Surrogate-model predictions

- Fddd titanium disilicide (111)/Fm-3m lead(100) junction: ML-r2SCAN+rVV10 work of separation 1.1 J/m²
- Pmmn copper monotelluride (001)/I4_1/amd dimolybdenum nitride (101) junction: ML-r2SCAN+rVV10 work of separation 2.1 J/m²
- Pm-3m TiTc(111)/P6_3mc cadmium sulfide (0001)B junction: ML-r2SCAN+rVV10 (remark: this method failed a lab check: work of separation) work of separation 3.3 J/m²
- P6_3/mmc ruthenium(10-11)/F-43m yttrium platinum antimonide (110) junction: ML-r2SCAN+rVV10 (remark: this method failed a lab check: work of separation) work of separation 3.1 J/m²